Within ML-HSE06 with spin–orbit coupling, the junction between In0.1875Ga0.8125As0.6875Sb0.3125 and InAs1−xPx (x = 0.625) (substrate: InP(001)) (remark: this method failed a lab check) is found to have an electron barrier from the first layer into the second of -0.1 eV.
Within ML-r2SCAN+rVV10, bilayer NaW2O2Br6 (remark: this method failed a lab check) is found to have a work of separation of 0.24 J/m².
Within ML-r2SCAN, a-HfZrScYON (18.7 at.% Hf, 9.4 at.% Zr, 5.4 at.% Sc, 2.5 at.% Y, 55.6 at.% O and 8.3 at.% N) (remark: a learned potential made the glass) is found to have a static dielectric constant of 22.
the junction between Hg0.625Mg0.375S0.8125Se0.1875 and ZnxMg1−xTe (x = 0.875) (substrate: InP(001)) was studied in ML-HSE06 with spin–orbit coupling (remark: this method failed a lab check), where its electron barrier from the first layer into the second equals 1.6 eV.
Within ML-HSE06, Y2GaO3N (I4mm, No. 107) is found to have a predicted band gap of 2.3 eV.
The (100) surface of MgBe2Se3 (Cmc21, No. 36) (from the bulk band edges) was studied in ML-r2SCAN+rVV10, where its ionization energy equals 6.4 eV.
Within ML-r2SCAN+rVV10, Cs6Rb12BrCl21 (R-3m) is found to have a mean electron effective mass of 3 m_e.
Within ML-HSE06, antimony incorporated on the tellurium sublattice in InSiTe3 (P-31m, No. 162) (remark: further charges may be stable) is found to have a transition level above valence band (+1/0) of 0.3 eV.